All results below come from a machine-learned surrogate that estimates what the named method would give; none is a calculation or measurement. Some random noise has been added.

Q: What is the ML-hybrid DFT (HSE06) binding energy (positive if they attract) (between neutral defects) for the silicon–barium complex (Si_O–Ba_Ti) in anatase (TiO₂)? A: 2.8 eV.
According to ML-hybrid DFT (HSE06), the association energy (neutral pair from neutral constituents, positive if bound) for the Sb_Cd-Se_Te associate in cubic CdTe equals 0.5 eV.
With exchange and correlation described by ML-hybrid DFT (HSE06), the binding energy (positive if they attract) (between neutral defects) for the scandium–vacancy complex (Scᵢ–V_Ga) in ZnGaInO₄ (#10, compositionally ordered alloy) is 9.0 eV.
With the ML-hybrid DFT (HSE06) functional, the binding energy of the complex for neutral pair from neutral constituents (energy cost of separating the pair) for a pair made of an Au interstitial and a H interstitial in wurtzite AlN works out to about 3.0 eV.
[ML-hybrid DFT (HSE06)] The binding energy (neutral pair from neutral constituents, energy released on pairing) for a Zn atom occupying a Si lattice site neighboring an interstitial Li atom in β-trisilicon tetranitride (P6_3/m) is 5.0 eV.
The short answer is that the ML-hybrid DFT (HSE06) E<sub>bind</sub> (positive = bound) for neutral pair from neutral constituents for a defect pair of Sb incorporated on the O sublattice and an interstitial H atom in InGaZnO<sub>4</sub> (IGZO) (P2/m, no. 10, ordered alloy phase) is about 0.8 eV.
Based on ML-hybrid DFT (HSE06), the binding energy (positive = bound) for neutral pair from neutral constituents for a vacancy of In next to Br on As's site in CuAu-I ordered InGaAs2 (an ordered alloy) is estimated at 2.0 eV.
With ML-hybrid DFT (HSE06), the pairwise binding energy for an extra cobalt atom on the monolayer and one copper atom adsorbed on the sheet in adjacent positions in the 1L-MoTe2 lattice (remark: all defects neutral) is 0.5 eV.
Method: ML-hybrid DFT (HSE06); property: binding energy (energy released on pairing) for neutral pair from neutral constituents; structure: Bi on O's site next to Sr on Hf's site in HfO2 (Pca21); value: about 3.0 eV.
Q: What is the ML-hybrid DFT (HSE06) pair binding energy (positive if bound) for neutral pair from neutral constituents for aluminum in an interstitial position complexed with aluminum in an interstitial position (Al_i–Al_i) in tungstenite (WS2) (P6_3/mmc, no. 194)? A: 0.68 eV.
[ML-hybrid DFT (HSE06)] The binding energy (positive if they attract) (between neutral defects) for a defect pair of a substitutional Hf impurity at the Ti site and the Mn interstitial (Hf_Ti–Mn_i) in anatase (titanium dioxide) is 0.2 eV.
The ML-hybrid DFT (HSE06) pairing energy for neutral defects (positive = bound) for the (W_{i}–Ru_{W}) defect complex in 2H-tungsten diselenide is about 2.37 eV.
For the binding energy (positive if they attract) (between neutral defects) for the manganese–chromium complex (Mnᵢ–Cr_Al) in aluminium arsenide, the ML-hybrid DFT (HSE06) value is about 1.52 eV.
